Estimates from a network trained on simulations for known or invented materials

formula  functional  remark  refractive index at 633 nm
Si$_{0.69}$La$_{0.31}$O$_{0.81}$N$_{0.69}$ glass  ML-r2SCAN with HSE06's shift  a learned potential made the glass; this method failed a lab check  1.95